Estimates for ideal, clean interfaces

We ran estimated r2SCAN+rVV10 on Pm-3m LaPd3(110) on P-6m2 WC(10-10) and found that its ideal work of separation is 3.39 J/m². When Fd-3m HfMo2(100) on P4/mmm FePt(101) is calculated with estimated r2SCAN+rVV10, the ideal work of separation is 3.98 J/m². We ran estimated r2SCAN+rVV10 on Cmcm TaB (001) covered by I4_1/amd MoB (001) and found that its ideal work of separation is 4.94 J/m². When Li (110) on LiCl (110) is calculated with estimated r2SCAN+rVV10 (remark: this method failed a lab check: a work of adhesion's change between two substrates), the ideal work of separation is 0.54 J/m². When Pm-3m Ti3AlN (111) covered by P6_3/mmc Pr (0001) is calculated with estimated r2SCAN+rVV10, the ideal work of separation is 2.64 J/m². When P6_3/mmc AuSn (0001) covered by Pm-3m LuMg (110) is calculated with estimated r2SCAN+rVV10, the ideal work of separation is 3.04 J/m². When C2/m Ga2O3 (100) covered by Fm-3m PbSe (100) is calculated with estimated r2SCAN+rVV10, the ideal work of separation is 0.42 J/m². When I-4 Zr3Te (110) covered by I4/mcm Hf2Ge (211) is calculated with estimated r2SCAN+rVV10, the ideal work of separation is 3.65 J/m².